Surrogate-model predictions

Calculations on the Ag_Hf-Nb_Hf pair in ferroelectric orthorhombic HfO2 with ML-HSE06 yield a pair binding energy for a Fermi level at the host's own trapped hole's level of 0.12 eV.
Calculations on a complex of Mn occupying one Ga site and one Cr atom in an interstitial position at nearest-neighbour separation in wurtzite GaN (P63mc) with ML-predicted HSE06 yield a complex binding energy for total charge +2 of 1.38 eV.
Calculations on the Br_O-S_O complex in α-quartz SiO2 (P3221) with ML-predicted HSE06 yield a neutral binding energy of 0.46 eV.
Calculations on the 1NN complex of a single Ge atom replacing Si with the Si vacancy in diamond cubic Si (Fd-3m) with estimated HSE06 yield an association energy for Ge_Si(0) + v_Si(-2) → Ge_Si–v_Si(-2) of 0.39 eV.